melt-quenched amorphous Si0.67B0.33O0.58N0.84 by ML-r²SCAN+rVV10 (remark: a learned potential made the glass) → density 2.53 g/cm³
Rb2ZnGeSe4 in I-42m by ML-HSEsol → estimated band gap 2.72 eV
Gd3FeO6 in No. 206 by ML-r²SCAN+U, with HSE06's ε∞ → static permittivity 17.0
CdCl3 in No. 193 by ML-r²SCAN+rVV10 → estimated band gap 0.76 eV
Sm3BeCrS7 in No. 173, for T = 300 K by ML-r²SCAN → isotopically pure lattice thermal conductivity 2.51 W/(m K)
amorphous Y50Al36Zr14 oxide by ML-r²SCAN with HSE06's shift (remark: a learned potential made the glass; this method failed a lab check) → estimated Tauc gap 5.52 eV
ordered Ge0.5Si0.5 in No. 12, Pd_Si by ML-DD-RSH-CAM (remark: further charges may be stable) → transition level above valence band (0/-1) 0.51 eV
tetragonal PbTiO3 (210) on a Bi2O2Se (101) substrate by ML-r²SCAN+rVV10 with HSE06 band edges → valence offset (film less substrate) -0.46 eV
HfHoO3 in R-3, (0001) surface by ML-r²SCAN (remark: 4f levels left out) → ionization potential 3.73 eV
PbBiAl2O5F(121) surface in No. 83 by ML-r²SCAN → ionization potential 5.91 eV
ZnMn3Te4 in No. 215 by ML-r²SCAN+rVV10 → bulk modulus 43.0 GPa
InTa3O9 in No. 62, V_In (q = 0), In-rich growth conditions by ML-r²SCAN → defect formation energy 8.18 eV
interface of In0.625Al0.1875Ga0.1875As with Al0.3125Ga0.6875As0.8125Sb0.1875, (001) orientation, at the in-plane lattice constant of GaAs by ML-HSE06 + SOC (remark: this method failed a lab check) → hole barrier from the first layer into the second -0.04 eV
KNa7Ga8Ge8 in No. 129 by ML-r²SCAN+rVV10 → bulk modulus 35.1 GPa
Sr2CrO3Cl in No. 129 by ML-r²SCAN (remark: without LO-TO splitting) → top optical phonon 665 cm⁻¹
Y5Mg3Al3GaPt5 in R-3m, (0001) surface by ML-r²SCAN → work function 3.22 eV
amorphous Ge60S40 by ML-r²SCAN with HSE06's shift (remark: a learned potential made the glass; this method failed a lab check) → estimated Tauc gap 0.60 eV
LaBi3O4Cl4 in Amm2 by ML-r²SCAN → hole mass 1.89 m_e
BiGaO3(100) surface in No. 62 by ML-r²SCAN+rVV10 → ionization potential 6.08 eV
C18H15N3Cl in No. 4 by ML-r²SCAN+rVV10 → hole mass 8.4 m_e
K2Ag4S3 in P-4n2 by ML-HSE → estimated band gap 1.21 eV
melilite-type K2CoV2O7, for T = 300 K by ML-r²SCAN+U → isotopically pure lattice thermal conductivity 0.99 W/(m K)
Cs4MgBi2 in No. 140 by ML-r²SCAN → energy of formation -0.52 eV per atom
Y3Ga8Fe6Co9 in No. 173 by ML-r²SCAN → plasma frequency 2.33 eV